Surrogate-model predictions for possibly hypothetical materials

Formula, Symmetry, System, Method, Remark, Result
La3NTe3(210) surface, "Pnma, no. 62", from the bulk band edges, ML-r2SCAN, -, ionisation energy 4.69 eV
"a-Al-Si-La-O-N (cation ratio Al:Si:La = 63:31:6, N/(N+O) = 0.37)", -, -, ML-r2SCAN, a learned potential made the glass, predicted band gap including tail states 3.14 eV
ordered Mg0.75Zn0.25O, "Cm, no. 8", F incorporated on the O sublattice (F_O), ML-r2SCAN with HSE06 band edges, further charges may be stable, ε(+/0) − Ev 4.17 eV
Mo-Cr compound Mo8Cr, "I4/mmm, no. 139", (110) face, ML-RPBE, -, oxygen adsorption energy calculated with the RPBE functional -1.61 eV
zirconium phosphide Zr6P5, "C2/m, no. 12", -, ML-r2SCAN, -, B0 133 GPa
PdTe2Se, P-1, -, ML-r2SCAN+rVV10, -, E_form -0.21 eV per atom
Sr4Si3TeO12, Pm-3m, "Sr and Si on each other's sites, charge: 0", ML-r2SCAN, -, site-exchange energy for two neighboring atoms 5.37 eV
"a-Ag–Sn–Sb–Te (41 at.% Ag, 11 at.% Sn, 11 at.% Sb and 37 at.% Te)", -, -, ML-r2SCAN with HSE06's shift, a learned potential made the glass; this method failed a lab check, predicted Tauc gap energy ET 0.66 eV
Nb3InSi24As9, "P-3m1, no. 164", "neutral missing Si atom (V_Si), silicon chemical potential at its upper limit", ML-r2SCAN, -, formation energy 1.39 eV
La-Cu-Zn compound LaCuZn4, "P-6m2, no. 187", (0001) face, ML-r2SCAN, -, specific surface energy 1.34 J/m2
calcium nickel oxide CaNiO2, "P4/mmm, no. 123", absolute temperature 300 K, ML-r2SCAN, -, κ_lat without phonon-isotope scattering 16.0 W/m-K
"a-Si–As–Se (8 at.% Si, 32 at.% As and 60 at.% Se)", -, -, ML-r2SCAN with HSE06's shift, a learned potential made the glass; this method failed a lab check, predicted Tauc gap energy ET 1.66 eV